ML estimates for materials that may not exist (not simulated directly).

- Sr₂Pd₃O₈ (P6₃mc, #186): ML-r2SCAN+U and HSE06 elastic modulus c44 24.4 GPa
- YPdZnSn (F4̄3m, #216): ML-r2SCAN meta-GGA bulk resistivity × electron mean free path 13.4 ×10⁻¹⁶ Ω m²
- Y₂BC₂ (I4/mmm, #139): ML-r2SCAN meta-GGA N(E_F) 0.399 per eV per atom
- SiNi4B3 (Fddd): ML-r2SCAN meta-GGA spin polarization of the current 13 %